Properties predicted by machine learning for real and hypothetical materials (not simulated directly)

## amorphous Al85Ti15 oxide
ML-r²SCAN+rVV10 results
remark: a learned potential made the glass
mass per unit volume: 3.32 g cm⁻³

## Co$_{0.61}$Al$_{0.21}$Sr$_{0.15}$Si$_{0.03}$ glass
ML-r2SCAN meta-GGA results
remark: a learned potential made the glass
mass per unit volume: 5.59 g cm⁻³

## Zr$_{0.4}$Sr$_{0.31}$Pd$_{0.18}$Ti$_{0.11}$ glass
ML-r2SCAN meta-GGA results
remark: a learned potential made the glass
mass per unit volume: 5.05 g cm⁻³

## amorphous Si46Hf29Al25 oxynitride with 13% N
ML-r²SCAN+rVV10 results
remark: a learned potential made the glass
mass per unit volume: 4.76 g cm⁻³

## ZrBSrO$_{x}$N$_{y}$ glass (Zr:B:Sr = 75:17:8, O:N = 83:17)
ML-r²SCAN+rVV10 results
remark: a learned potential made the glass
mass per unit volume: 5.02 g cm⁻³

## amorphous Al71Zn29 oxynitride with 50% N
ML-r²SCAN+rVV10 results
remark: a learned potential made the glass
mass per unit volume: 3.65 g cm⁻³

## Co$_{0.72}$In$_{0.16}$B$_{0.12}$ glass
ML-r2SCAN meta-GGA results
remark: a learned potential made the glass
mass per unit volume: 8.47 g cm⁻³

## amorphous Fe44B35Ge15Hf6
ML-r2SCAN meta-GGA results
remark: a learned potential made the glass
mass per unit volume: 7.75 g cm⁻³

## Zr$_{0.69}$Hf$_{0.16}$Ti$_{0.15}$O$_{2}$ glass
ML-r²SCAN+rVV10 results
remark: a learned potential made the glass
mass per unit volume: 5.97 g cm⁻³

## Hf$_{0.53}$B$_{0.37}$La$_{0.1}$O$_{1.765}$ glass
ML-r²SCAN+rVV10 results
remark: a learned potential made the glass
mass per unit volume: 6.87 g cm⁻³

## amorphous K53Si47 oxynitride with 5% N
ML-r²SCAN+rVV10 results
remark: a learned potential made the glass
mass per unit volume: 2.50 g cm⁻³

## Ta$_{0.45}$W$_{0.43}$Ir$_{0.12}$ glass
ML-r2SCAN meta-GGA results
remark: a learned potential made the glass
mass per unit volume: 16.59 g cm⁻³

## amorphous Ni36B33Sn21Zr10 oxide
ML-r²SCAN+rVV10 results
remark: a learned potential made the glass
mass per unit volume: 4.80 g cm⁻³

## Ge$_{0.1}$Te$_{0.11}$S$_{0.79}$ glass
ML-r²SCAN+rVV10 results
remark: a learned potential made the glass
mass per unit volume: 2.73 g cm⁻³

## amorphous Hf95La3Ta2 oxide
ML-r²SCAN+rVV10 results
remark: a learned potential made the glass
mass per unit volume: 9.39 g cm⁻³

## amorphous Si77Mo23 oxide
ML-r²SCAN+rVV10 results
remark: a learned potential made the glass
mass per unit volume: 2.84 g cm⁻³

## Te$_{0.8}$Hf$_{0.13}$Al$_{0.07}$O$_{1.965}$ glass
ML-r²SCAN+rVV10 results
remark: a learned potential made the glass
mass per unit volume: 5.78 g cm⁻³

## Zr$_{0.46}$La$_{0.3}$Hf$_{0.2}$Si$_{0.04}$O$_{1.85}$ glass
ML-r²SCAN+rVV10 results
remark: a learned potential made the glass
mass per unit volume: 6.38 g cm⁻³

## amorphous Fe70B18Ti12
ML-r2SCAN meta-GGA results
remark: a learned potential made the glass
mass per unit volume: 6.93 g cm⁻³

## Ta$_{0.47}$La$_{0.35}$Ti$_{0.18}$O$_{2.06}$ glass
ML-r²SCAN+rVV10 results
remark: a learned potential made the glass
mass per unit volume: 6.80 g cm⁻³

## Ge$_{0.14}$As$_{0.12}$Te$_{0.15}$Se$_{0.59}$ glass
ML-r²SCAN+rVV10 results
remark: a learned potential made the glass
mass per unit volume: 4.50 g cm⁻³

## YO$_{x}$N$_{y}$ glass (O:N = 90:10)
ML-r²SCAN+rVV10 results
remark: a learned potential made the glass
mass per unit volume: 5.04 g cm⁻³

## amorphous Ti77Se15Pb8 oxide
ML-r²SCAN+rVV10 results
remark: a learned potential made the glass
mass per unit volume: 4.45 g cm⁻³

## Al$_{0.6}$Nb$_{0.18}$Sc$_{0.11}$Si$_{0.11}$O$_{1.735}$ glass
ML-r²SCAN+rVV10 results
remark: a learned potential made the glass
mass per unit volume: 3.55 g cm⁻³

## SiBAlO$_{x}$N$_{y}$ glass (Si:B:Al = 63:33:4, O:N = 38:62)
ML-r²SCAN+rVV10 results
remark: a learned potential made the glass
mass per unit volume: 2.57 g cm⁻³

## amorphous In49Sn28Zn23 oxide
ML-r²SCAN+rVV10 results
remark: a learned potential made the glass
mass per unit volume: 6.60 g cm⁻³

## Ag$_{0.44}$Sb$_{0.56}$ glass
ML-r²SCAN+rVV10 results
remark: a learned potential made the glass
mass per unit volume: 7.73 g cm⁻³

## Zr$_{0.64}$Sr$_{0.36}$O$_{1.64}$ glass
ML-r²SCAN+rVV10 results
remark: a learned potential made the glass
mass per unit volume: 4.99 g cm⁻³

## Sb$_{0.57}$Te$_{0.27}$S$_{0.16}$ glass
ML-r²SCAN+rVV10 results
remark: a learned potential made the glass
mass per unit volume: 5.60 g cm⁻³

## Sc$_{0.97}$Al$_{0.03}$O$_{1.5}$ glass
ML-r²SCAN+rVV10 results
remark: a learned potential made the glass
mass per unit volume: 3.80 g cm⁻³

## amorphous Zr54P46
ML-r2SCAN meta-GGA results
remark: a learned potential made the glass
mass per unit volume: 5.58 g cm⁻³

## amorphous Si65Zr25Ca10 oxynitride with 22% N
ML-r²SCAN+rVV10 results
remark: a learned potential made the glass
mass per unit volume: 3.32 g cm⁻³